Estimates, from a fitted model

# ML-estimated shear modulus [GPa]; ML-estimated bulk modulus B [gigapascals]; ML-estimated thermal conductivity [W/(m K)]
Zn126Zr13: 55 92 28
Gd2Si3PbO10: 47.9 110 1.6
Zr2.68Ni2Sn0.32: 51 133 9
P1.9As0.1O5: 34.8 44.1 4.4
Y0.9Sm0.1B5.9: 81 167 40
PrTl0.6In0.4: 19.0 52 12
Ni0.893Co0.047O: 86 192 17
Si0.9Al0.1O1.984H0.019: 47.1 74 5.0